Surrogate-model predictions

crystal	space group	system	method	reaction energy gain for C_O(-2) + Zn_Si(-2) → C_O–Zn_Si(-4) [eV]
α-quartz SiO2	P3221	C on O's site next to Zn on Si's site	estimated HSE06	-2.78